The following values are all machine-learning estimates of the named functional's results, rather than calculations or measurements. Some random noise has been added.

Our ML-r2SCAN estimate of the work of separation after relaxation for Sr(111) on TiAl-ended antiperovskite-type Ti3AlC(001) with 4.3e14 S atoms per square centimetre trapped beneath the film (remark: not checked against measurements) is 0.6 J/m2.
Here the pair dissociation energy (energy needed to split the neutral pair into isolated neutral defects) for SiGe, ordered as zinc blende (the real alloy is random) with Zr on the Si sublattice sitting right next to the Pt_i defect is given by ML-HSE06 as 1.6 eV.
With ML-HSE06, the pair stabilization energy (energy saved by combining two neutral defects into a neutral complex) for the Nb_i defect paired with substitutional La on the Si site at nearest-neighbour distance in Si (Fd-3m) is 2.32 eV.
The predicted pair stabilization energy (energy saved by combining two neutral defects into a neutral complex) for the 1NN complex of N occupying one O site with the Au interstitial in InGaZnO4, using ML-HSE06, is 0.8 eV.
Method: ML-HSE06; property: pair binding energy; structure: the nearest-neighbour configuration of an extra B atom between lattice sites and the Nb-on-Si substitution in SiGe (F-43m) (remark: all defects neutral); value: 1.8 eV.
Property: neutral-pair binding energy (positive when the pair is more stable than its separate neutral parts); system: a single Hf interstitial and Mg substituting for Sr on neighbouring sites in tetragonal SrTiO3; ML-HSE06 value: about 3.09 eV.
Note on substitutional Mg on the Si site at the interface between La5Si3 (relaxed from COD 1531377) and Si(001) (remark: an idealized interface): energy of segregation (dopant at the optimal interface site minus dopant in the semiconductor) with ML-r2SCAN is about -2.46 eV.
